Machine-learning estimates, not calculations

compound	symmetry	case	functional	result
monoclinic HfO2	-	complex of Ag occupying one Hf site and a vacancy on the Hf sublattice at nearest-neighbour separation	ML-HSE06	binding energy (attraction positive) for Ag_Hf(-1) + v_Hf(0) → Ag_Hf–v_Hf(-1) 1.2 eV
α-quartz SiO2	-	nearest-neighbor pair of substitutional Ca on the Si sublattice and As replacing a Si atom	ML-HSE06	binding energy (positive if they attract) (As_Si(-1) + Ca_Si(-2) → As_Si–Ca_Si(-3)) -1.19 eV
monoclinic ZrO2	-	Zr vacancy beside an Al_Zr substitution	surrogate HSE06	binding energy (positive if they attract) (between neutral defects) 1.09 eV
wurtzite GaN	P63mc	F_i interstitial beside C at a Ga site	surrogate HSE06	binding energy (positive if they attract) (between neutral defects) 4.01 eV
α-Al2O3	-	substitutional C on the Al site as a nearest neighbour of the Fe_Al substitutional defect	ML-predicted HSE06	binding energy (positive if they attract) (C_Al(+1) + Fe_Al(0) → C_Al–Fe_Al(+1)) 0.54 eV
zinc-blende GaAs	-	single As vacancy as a nearest neighbour of a single As atom replacing Ga	ML-HSE06	binding energy with pair and constituents neutral 1.72 eV
bixbyite In2O3	-	complex of a La atom occupying an In site and N on the O site	ML-HSE06	binding energy for all-neutral constituents -0.16 eV
4H-SiC	-	F_Si-F_i complex	ML-HSE06	binding energy (positive if they attract) (F_Si(0) + F_i(-1) → F_Si–F_i(-1)) 2.16 eV
cubic Y2O3	-	Al_Y-W_Y complex	ML-estimated HSE06	binding energy of the neutral pair 0.39 eV
beta-Ga2O3	C2/m	nearest-neighbour configuration of an extra O atom between lattice sites and Li on the Ga sublattice	estimated HSE06	stabilization energy of the pair in Li_Ga(-2) + O_i(-2) → Li_Ga–O_i(-4) -1.02 eV
wurtzite AlN	-	Mg on Al's site next to interstitial Ni	ML-estimated HSE06	reaction energy gain for Mg_Al(-1) + Ni_i(+2) → Mg_Al–Ni_i(+1) 1.53 eV
wurtzite ZnO	-	V_O-C_i pair	surrogate HSE06	complex binding energy, v_O(+2) + C_i(+2) → v_O–C_i(+4) -1.33 eV